Rough figures, taken from calculations and perturbed at random.

For the upper bound on the 3D migration barrier for platinum hopping between interstitial positions in monoclinic Al2O3 (C2/m, no. 12, θ-phase, 2+ charge state), the approximate r²SCAN value is 2.87 eV.
Entry for Li_i at the Ge/Si(110) heterointerface (1.59×10¹⁴ per cm²): approximate HSE06 impurity energy at the interface relative to the Si interior = about -0.02 eV.
Next is As- or P-site N at the In0.5Ga0.5P-on-GaAs(001) interface (0.78×10¹⁴ per cm²), where approximate r²SCAN puts the impurity segregation energy (interface minus bulk In0.5Ga0.5P) at 0.0 eV.
Approximate r²SCAN unrelaxed work of adhesion for Hf on top of HfSiO4 (remark: a learned potential made the glass): about 1.83 J/m2.
Modelling substitutional aluminum on the silicon site paired with substitutional aluminum on the silicon site in beta-Si3N4 with approximate HSE06, one finds that the E(−1/−2) - E_VBM is 1.45 eV.
The predicted impurity segregation energy (interface minus bulk Si0.75Ge0.25) for substitutional S on Ge or Si sites at the Si0.75Ge0.25/Si(001) interface (1.69×10¹⁴ per cm²) (remark: the alloy is an ordered stand-in), using approximate HSE06, is about 0.0 eV.
We report the approximate HSE06 complex binding energy (neutral pair from neutral constituents, > 0 is attractive) for substitutional tin on the silicon site paired with substitutional gallium on the silicon site in low quartz (SiO2) as about 0.16 eV.
